# Machine-learning estimates for materials that may not exist

When Cl on O's site in CdMoTeO6 (space group P-421m) is calculated with ML-r2SCAN+rVV10 with HSE06 band edges (remark: further charges may be stable), the (0/+) charge transition level above the VBM is 2.96 eV.
When the point defect Mg$_{Cr}$ in RbNaCrSe$_{2}$ (space group P2$_{1}$/m) is calculated with ML-hybrid DFT (HSE06) (remark: further charges may be stable), the (0/+) charge transition level above the VBM is 0.35 eV.
We ran ML-r2SCAN with HSE06 band edges on the point defect Ag$_{La}$ in LaLuO$_{3}$ (space group Pnma) (remark: further charges may be stable) and found that its (0/+) charge transition level above the VBM is 1.06 eV.
We ran ML-r2SCAN with HSE06 band edges on the point defect Si$_{Ga}$ in AgCd$_{2}$GaS$_{4}$ (space group I$\bar{4}$2m) (remark: further charges may be stable) and found that its (0/+) charge transition level above the VBM is 2.07 eV.